Estimates, from a fitted model

# ML-estimated elastic constant C12 [GPa]; ML-estimated Debye temperature [K]; ML-estimated atomic volume [Å³]
GaO (gallium oxide): 100 375 14.67
intermetallic SrMg1.1Ga0.9: 21 259 28.6
Na3P0.15N0.85: 20 312 23.2
TeF6: 4.2 179 15.23
Co3RhO6 (cobalt rhodium oxide): 150 471 9.72
intermetallic In0.95Bi0.05: 35 117 26.9
Mn3Ga2Si3O12: 110 633 10.16
InGe3: 46 257 21.1
GeMo5P2: 170 437 14.44
BaCl2O6: 18 234 16.24
Sc4Sn3O12: 130 576 11.47
ScCl (scandium chloride): 26 312 22.9
LiBrO3: 19 322 13.27
YbAsSe4: 15 177 26.0
Co2O3 (cobalt oxide): 160 619 8.95
Fe0.36Ni0.64: 140 446 11.35
intermetallic Hf3Al: 80 276 20.5
Cd2Sn: 37 176 25.5
ZrRu2Rh2: 190 355 15.04
Sn0.704Pd1.936Au1.26Br0.1 (tin palladium gold bromide) (Pm-3m): 130 200 16.53
intermetallic Ti0.58Ni1.42: 150 446 12.06
SrO3 (strontium oxide): 65 368 13.41
intermetallic MnSnAu2: 100 141 17.93
intermetallic Cu0.93Au0.07: 120 321 12.14